In place of calculations or measurements, all entries below give a machine-learned model's estimate of what the named method would yield. Some random noise has been added.

For Sb(0001) on C40-type TaSi2(10-11) with 1.20 ML of H trapped beneath the film (remark: not checked against measurements), we find the ML-r2SCAN interfacial work of separation to be 0.3 J/m².
At the ML-HSE06 level, the pair dissociation energy (energy needed to split the neutral pair into isolated neutral defects) for an interstitial Na atom and the Ta interstitial in adjacent positions in the anatase TiO2 lattice is about 0.3 eV.
In the case of a defect pair in rhombohedral LaAlO3 with interstitial Fe next to Mn at a site normally held by La, the defect binding energy (pair and separate parts all uncharged, positive means bound) from ML-HSE06 is 3.5 eV.
ML-r2SCAN puts the segregation energy (energy change on moving the dopant from inside the semiconductor to its most stable interface site) for the Ti3Rh5 (relaxed from COD 1523696)/Si(111) interface with an extra N atom between lattice sites (remark: an idealized interface) at -1.4 eV.
Using ML-r2SCAN+rVV10, we find that the work of separation for the La(111)/B-ended aluminium diboride-type ZrB2(0001) junction incorporating Cr at 0.57 monolayer coverage (remark: this method has passed no lab check, and failed one on pairs that react) is 4.8 J/m2.
Using ML-HSE06, we find that the defect-defect binding energy for one N atom in place of a host O atom and the Al_i defect in adjacent positions in the TiO2 (I41/amd) lattice (remark: all defects neutral) is about 2.86 eV.
Method: ML-r2SCAN; property: interfacial segregation energy (energy at the preferred interface site, taking the semiconductor interior as zero); structure: the Hf interstitial where Ru2Si meets SiGe(110) (remark: an idealized interface); value: -2.7 eV.
ML-r2SCAN predicts the segregation energy per dopant atom for an extra N atom between lattice sites located at the Si(111)/VIr3 boundary (remark: an idealized interface) to be -1.9 eV.
Q: What is the ML-r2SCAN segregation energy for the B-on-Si substitution at an interface site in the Ti2Cu3/Si(001) stack (remark: an idealized interface)? A: -1.81 eV.
Here the pairing energy (isolated neutral defects minus neutral pair, positive if bound) for a defect pair in rock-salt MgO with the Mg vacancy next to one P atom in place of a host Mg atom is given by ML-HSE06 as about 5.76 eV.
According to ML-r2SCAN+rVV10, the relaxed work of separation (cost per unit area of detaching the film, with the impurity on the more favourable face) for the Sn(100)/Ta-ended TaB2(0001) (aluminium diboride structure) stack with an amount of O equivalent to 1 ML between the layers (remark: this method has passed no lab check, and failed one on pairs that react) equals 0.6 J/m2.
Turning to a complex of substitutional H on the O site and substitutional Mn on the Sn site at nearest-neighbour separation in SnO (P4/nmm) (remark: all defects neutral), the ML-HSE06 pairwise binding energy amounts to 0.9 eV.
Density functional theory with ML-r2SCAN puts the work of separation after relaxation for TiN(001) on CoSi(110) (FeSi structure) with 12.0 atoms/nm² of Cl where the two meet (remark: not checked against measurements) at about 1.1 J/m².
Evaluating the binding energy (cost of moving the two defects far apart, all species neutral) for HfZrO4 (Pc) containing a single Al interstitial and an interstitial Cr atom as nearest neighbours with ML-HSE06 gives -0.10 eV.
Density functional theory with ML-r2SCAN+rVV10 puts the relaxed work of separation for AlF3(01-12) (rhombohedral trifluoride structure) covered first with an amount of B equivalent to 1/3 ML and then with W(110) (remark: this method failed a lab check: a work of adhesion's change between two substrates) at about 0.66 J/m².
